A fitted model's guesses (not calculations)

- LaSc3Al2 (Pmc21, orthorhombic): ML-r²SCAN Young's modulus 84 GPa